Estimated by a model fitted to DFT

Compound & Symmetry & Case & Method & Remark & Result \\
\hline
HfZrO4 & Pc & Si on Zr's site next to interstitial K, an ordered alloy & surrogate HSE & shallow levels aren't counted & (0/+1) level relative to the valence band maximum 4.95 eV \\
4H-SiC & P63mc & K on C's site next to Mg on Si's site & surrogate HSE & shallow levels aren't counted & (+2/+3) level relative to the valence band maximum 0.49 eV \\
beta-trisilicon tetranitride & - & (K_{i} + La_{Si}) complex & ML-predicted HSE & shallow levels aren't counted & (−2/0) level relative to the valence band maximum 5.31 eV \\
θ-aluminium oxide & - & (Cu_{i} + C_{O}) complex & ML-predicted HSE & shallow levels aren't counted & (−1/0) level relative to the valence band maximum 4.28 eV \\
elemental silicon-I & - & (Li_{i} + Pd_{Si}) complex & ML-HSE & shallow levels aren't counted & (−1/0) level relative to the valence band maximum 0.92 eV \\
C & Fd-3m & O on C's site next to interstitial Co & ML-estimated HSE & shallow levels aren't counted & (−1/0) level relative to the valence band maximum 3.16 eV \\
ferroelectric orthorhombic hafnium dioxide & - & (N_{i} + Li_{Hf}) complex & ML-estimated HSE & shallow levels aren't counted & (−2/−1) level relative to the valence band maximum 2.9 eV \\
cubic yttrium(III) oxide & Ia-3, #206 & (v_{O} + La_{Y}) complex & ML-predicted HSE & shallow levels aren't counted & (−2/−1) level relative to the valence band maximum 5.54 eV \\